Estimated by a model fitted to DFT

compound  method  remark  W_sep [J m⁻²]
TaP (101) [I4₁md] deposited on CdTe (110) [F4̄3m]  ML-predicted r²SCAN+rVV10  this method failed a lab check: work of separation  1.3
HfRu (111) [Pm3̄m] deposited on RbO (001) [Immm]  ML-predicted r²SCAN+rVV10  this method failed a lab check: work of separation  0.46
BaAg₅ (112̄1) [P6/mmm] deposited on TaAs (001) [I4₁md]  ML-predicted r²SCAN+rVV10  -  2.13
NiSi (001) [Pnma] deposited on Pd₃Te₂ (110) [Cmcm]  ML-predicted r²SCAN+rVV10  -  2.52
Pm-3m Ni3Si(111) on P-31c Ti3O(0001)  ML-predicted r²SCAN+rVV10  -  5.33
Ta₂C (011̄1) covered by TiAl (101)  ML-predicted r²SCAN+rVV10  this method has passed no lab check, and failed one on pairs that react  3.86
TaRu (110) [P4/mmm] deposited on NbGe₂ (0001) [P6₂22]  ML-predicted r²SCAN+rVV10  -  4.13
P4/mmm TiAl(001) on P63/mmc Tc(10-11)  ML-predicted r²SCAN+rVV10  -  5.54
RbNdSe₂ (0001) [R3̄m] deposited on SiC (110) [F4̄3m]  ML-predicted r²SCAN+rVV10  -  0.41
Pm-3m ThTe(111) on Fm-3m Pd(111)  ML-predicted r²SCAN+rVV10  -  4.07
Pmn21 Ag3PS4(010) on P41212 TeO2(100)  ML-predicted r²SCAN+rVV10  -  0.21
DyH₂ (111) [Fm3̄m] deposited on NiSi₂ (110) [Fm3̄m]  ML-predicted r²SCAN+rVV10  -  2.05
P4/mmm TaRu(110) on P21/m Nb2Se3(10-1)  ML-predicted r²SCAN+rVV10  -  1.88
InGaAs₂ (100) [P4̄m2] [zincblende (110)] deposited on LiI (100) [Fm3̄m]  ML-predicted r²SCAN+rVV10  -  0.25
NbP (101) [I4₁md] deposited on YSF (0001) [P6₃/mmc]  ML-predicted r²SCAN+rVV10  this method failed a lab check: work of separation  0.95
TaSi₂ (112̄1) covered by CoAl (110)  ML-predicted r²SCAN+rVV10  this method has passed no lab check, and failed one on pairs that react  3.58
P63/mmc Be(10-11) on Im-3m Mo(110)  ML-predicted r²SCAN+rVV10  -  4.67
Mo-terminated MoB₂ (0001) covered by Co (0001)  ML-predicted r²SCAN+rVV10  this method has passed no lab check, and failed one on pairs that react  4.9
ScNi₂ (110) [Fd3̄m] deposited on Ti₃AlN (100) [Pm3̄m]  ML-predicted r²SCAN+rVV10  -  3.8
BeO₂H₂ (011) [P2₁2₁2₁] deposited on RbNdSe₂ (101̄1) [R3̄m]  ML-predicted r²SCAN+rVV10  -  0.44
CaP (101̄0) [P6̄2m] deposited on Ge (100) [Fd3̄m]  ML-predicted r²SCAN+rVV10  -  1.62
SiC (111)A [F4̄3m] deposited on B₆P (0001) [R3̄m]  ML-predicted r²SCAN+rVV10  -  4.49
CdCl₂ (0001) [R3̄m] deposited on SnO₂ (101) [P4₂/mnm]  ML-predicted r²SCAN+rVV10  -  0.26
Nb₃Pt (110) [Pm3̄n] deposited on Na (110) [Im3̄m]  ML-predicted r²SCAN+rVV10  -  1.73